Machine-learning estimates for real and hypothetical materials (not simulated directly).

compound	functional	mass density (ρ) [g/cc]
amorphous Sr62Mg23As15 oxide	an ML model of a learned potential	4.11